Output of a DFT surrogate for materials that may not exist (not calculations)

ML-r2SCAN predicts that Mg2Al3CoF16 [No. 124] has a hole mass of 16.2 m_e.
ML-r2SCAN gives La2CaO4 [Cmce] a hole mass of 2.48 m_e.
ML-r2SCAN+rVV10 gives TlCrZrSe4 [P2/m] a hole mass of 0.44 m_e.
ML-r2SCAN gives Ge2Si2OS7 [No. 88] a hole mass of 5.0 m_e.
ML-r2SCAN predicts that TRHSe [No. 15] has a hole mass of 17.3 m_e.
ML-r2SCAN predicts that Li2Y6ZnSe2S9 [No. 31] has a hole mass of 0.99 m_e.
ML-r2SCAN+U predicts that MgNiZrO4 [No. 13] has a hole mass of 4.2 m_e.
ML-r2SCAN+rVV10 predicts that LiTl3Ag2H6I4Cl8 [No. 2] has a hole mass of 1.96 m_e.
ML-r2SCAN predicts that Rb4NaLi2Cu2F13 [No. 117] has a hole mass of 11.3 m_e.
ML-r2SCAN predicts that FrCaRhF8 [No. 160] has a hole mass of 31.6 m_e.
ML-r2SCAN predicts that CsTa3O6(SeO3)2 [No. 164] has a hole mass of 3.8 m_e.
ML-r2SCAN gives zircon-type terbium orthoarsenate a hole mass of 3.3 m_e.
ML-r2SCAN+U+rVV10 gives MgMn4V5Fe2O21 [No. 12] a hole mass of 6.5 m_e.
ML-r2SCAN gives GaCCl6F [No. 2] a hole mass of 8.9 m_e.
ML-r2SCAN gives silver(II) sulphate [No. 146] a hole mass of 3.6 m_e.
ML-r2SCAN+rVV10 predicts that Ga4Te5S [Pmm2] has a hole mass of 0.59 m_e.
ML-HSE06 with spin-orbit coupling where it matters, averaged at 300 K predicts that SrMg2Cl6 [No. 35] has a mean hole mass in HSE06 of 2.99 mₑ.
ML-r2SCAN+rVV10, without spin-orbit coupling, averaged at 300 K, over all directions gives La3V2Ga5Se3S14 [No. 19] a mean hole mass of 3.4 mₑ.
ML-r2SCAN+rVV10 gives HgScBr3 [No. 148] a hole mass of 0.85 m_e.
ML-r2SCAN+U predicts that Th3Mn5V2O16 [P-3m1] has a hole mass of 6.7 m_e.
ML-r2SCAN predicts that Mg2ZnF6 [No. 164] has a hole mass of 5.7 m_e.
ML-r2SCAN gives barium tetrafluoroborate [No. 118] a hole mass of 18.8 m_e.
ML-r2SCAN+U predicts that CaInPdF6 [No. 149] has a hole mass of 17.5 m_e.
ML-r2SCAN+rVV10 predicts that Sr2ZnBiAs [P21/m] has a hole mass of 0.193 m_e.
ML-r2SCAN gives Ba2Sr3MgCd2Si4O16 [No. 2] a hole mass of 5.6 m_e.
ML-r2SCAN+rVV10 predicts that P18H18OHf [No. 4] has a hole mass of 4.5 m_e.
ML-r2SCAN+rVV10, without spin-orbit coupling, averaged at 300 K, over all directions predicts that Cs4Si14Sn7Ge7As17 [No. 15] has a mean hole mass of 1.18 mₑ.
ML-r2SCAN+rVV10 predicts that Rb6HI2F3 [No. 12] has a hole mass of 11.8 m_e.
ML-r2SCAN gives BaSrCuO3 [C2/m] a hole mass of 0.73 m_e.
ML-r2SCAN+rVV10 gives KRbSr2As2 [No. 62] a hole mass of 2.70 m_e.
ML-r2SCAN+rVV10, averaged at 300 K predicts that YGaO3 [Pnma] has a mean hole mass of 2.84 mₑ.
ML-r2SCAN predicts that lithium monouranate [No. 139] has a hole mass of 1.87 m_e.